RbHgCl3 (space group Pnma); ML-estimated optical refractive index; 1.75